Machine-learning estimates, not calculations

1. film of Sr(111) on CaMoO4(001): estimated r2SCAN+rVV10 (remark: this method failed a lab check: a work of adhesion's change between two substrates) work of separation W_sep 1.14 J m⁻²
2. Pm-3m LaCd(110) on P63/mmc Zr(0001): estimated r2SCAN+rVV10 work of separation W_sep 2.35 J m⁻²
3. Ba3As14(010) (P21/c) on a MnTe(10-10) (P63/mmc) substrate: estimated r2SCAN+rVV10 work of separation W_sep 0.59 J m⁻²
4. CrO2(110) (P42/mnm) on a Na3OCl(110) (Pm-3m) substrate: estimated r2SCAN+rVV10 (remark: this method failed a lab check: work of separation) work of separation W_sep 1.07 J m⁻²
5. CaSb2O6(11-20) (P-31m) on a Se(10-10) (P3121) substrate: estimated r2SCAN+rVV10 work of separation W_sep 0.37 J m⁻²
6. BaHI(001) (P4/nmm) on a Ba2ZrO4(001) (I4/mmm) substrate: estimated r2SCAN+rVV10 work of separation W_sep 0.22 J m⁻²
7. Co2MnSn(110) (Fm-3m) on a V2C(110) (Pbcn) substrate: estimated r2SCAN+rVV10 work of separation W_sep 4.26 J m⁻²
8. Ag2F(01-11) (P-3m1) on a WC(10-10) (P-6m2) substrate: estimated r2SCAN+rVV10 work of separation W_sep 1.63 J m⁻²